Predictions of a model fitted to DFT for real and hypothetical materials (not simulated directly)

At the ML-r²SCAN with HSE06 band edges level, the Ta2Co/Ge(110) interface (remark: this method failed a lab check) shows a φBn of 0.56 eV.
According to ML-r²SCAN with HSE06 band edges, the PdGa5/AlP(001) interface (remark: this method failed a lab check) has a φBn of 0.77 eV.
According to ML-r²SCAN with HSE06 band edges, the YGa6/diamond(001) interface (remark: this method failed a lab check) has a φBn of 4.63 eV.
At the ML-r²SCAN with HSE06 band edges level, V2C on Si(111) (remark: this method failed a lab check) shows a φBn of 0.48 eV.
According to ML-r²SCAN with HSE06 band edges, the VPt3/O-terminated diamond(110) interface (remark: this method failed a lab check) has a φBn of 3.45 eV.
At the ML-r²SCAN with HSE06 band edges level, the Ta3Au/GaN(000-1) interface (remark: this method failed a lab check) shows a φBn of 0.97 eV.
At the ML-r²SCAN with HSE06 band edges level, PdCoO2 on AlGaN2(10-10) (remark: this method failed a lab check) shows a φBn of 2.36 eV.
At the ML-r²SCAN with HSE06 band edges level, the Nb3In/β-Ga2O3(100) interface (remark: this method failed a lab check) shows a φBn of 0.34 eV.